Machine-learning estimates, not calculations

With ML-predicted DFT (r2SCAN), we obtain for migration of the P$_{Ni}$–V$_{Ni}$ pair in nickel (Ni) a migration barrier of 1.18 eV. With ML-hybrid DFT (HSE06), we obtain for Nb on Ga's site next to interstitial O in CuAu-I ordered InGaAs2 (P-4m2) (an ordered alloy) a binding energy (positive if they attract) (Nb_Ga(+2) + O_i(0) → Nb_Ga–O_i(+2)) of 0.29 eV. Calculations on B substituting for W complexed with Li substituting for W (B$_{W}$–Li$_{W}$) in 2H-tungsten diselenide with estimated hybrid DFT (HSE06) yield a binding energy (positive if they attract) (B_W(-1) + Li_W(0) → B_W–Li_W(-1)) of 1.09 eV. With ML-predicted hybrid DFT (HSE06), we obtain for interstitial Br diffusion in wurtzite beryllium oxide (-1 charge state) a migration barrier of 1.67 eV. Calculations on interstitial Hf diffusion in 3C-silicon carbide (+1 charge state) with ML-predicted hybrid DFT (HSE06) yield a migration barrier of 1.81 eV. Calculations on Li substituting for Zn complexed with P substituting for S (Li$_{Zn}$–P$_{S}$) in cubic zinc sulfide with ML-predicted hybrid DFT (HSE06) yield a binding energy (positive if they attract) (Li_Zn(-1) + P_S(-1) → Li_Zn–P_S(-2)) of -0.74 eV. Calculations on migration of the Se$_{O}$–V$_{O}$ pair in zircon-type hafnium silicate (-2 charge state) with estimated DFT (r2SCAN) yield a migration barrier of 4.45 eV. Calculations on Ag substituting for Zr complexed with Al substituting for Zr (Ag$_{Zr}$–Al$_{Zr}$) in monoclinic HZO (HfZrO$_{4}$) (Pc) (long-range-ordered alloy) with ML-estimated hybrid DFT (HSE06) yield a binding energy (positive if they attract) (Ag_Zr(-3) + Al_Zr(-1) → Ag_Zr–Al_Zr(-4)) of -0.01 eV. Calculations on S substituting for N complexed with the Ga vacancy (S$_{N}$–V$_{Ga}$) in gallium nitride (GaN) with ML-hybrid DFT (HSE06) yield a binding energy (positive if they attract) (Fermi level at mid-gap) of 2.35 eV. Calculations on As on Si's site next to Li on Si's site in zinc-blende SiGe (F-43m) (an ordered alloy) with ML-estimated hybrid DFT (HSE06) (remark: shallow levels aren't counted) yield a transition level below conduction band (-1/-2) of 0.51 eV. Calculations on K on Hf's site next to interstitial Be in monoclinic HfO2 (P21/c) with ML-hybrid DFT (HSE06) (remark: shallow levels aren't counted) yield a transition level below conduction band (+1/-1) of 4.44 eV. With ML-predicted hybrid DFT (HSE06), we obtain for Mn substituting for Si complexed with Ni at an interstitial site (Mn$_{Si}$–Ni$_{i}$) in orthorhombic disilicon dinitride oxide (Si$_{2}$N$_{2}$O) (Cmc2$_{1}$) (remark: shallow levels aren't counted) a transition level above valence band (-1/-2) of 4.59 eV. Calculations on Ga substituting for P complexed with Mg substituting for In (Ga$_{P}$–Mg$_{In}$) in indium phosphide (InP) with ML-predicted hybrid DFT (HSE06) (remark: shallow levels aren't counted) yield a transition level above valence band (0/-1) of 0.97 eV. Calculations on Ga substituting for O complexed with Ni substituting for Sr (Ga$_{O}$–Ni$_{Sr}$) in antiferrodistortive strontium titanate with ML-estimated hybrid DFT (HSE06) yield a binding energy (positive if they attract) (Fermi level at the host's own trapped hole's level) of 1.1 eV. Calculations on Ta on B's site next to interstitial C in h-BN (P63/mmc) with surrogate hybrid DFT (HSE06) yield a binding energy (positive if they attract) (Ta_B(0) + C_i(-1) → Ta_B–C_i(-1)) of 3.6 eV. With ML-estimated hybrid DFT (HSE06), we obtain for I substituting for O complexed with the Sc vacancy (I$_{O}$–V$_{Sc}$) in cubic scandium oxide a binding energy (positive if they attract) (Fermi level at the conduction band's bottom) of 1.61 eV.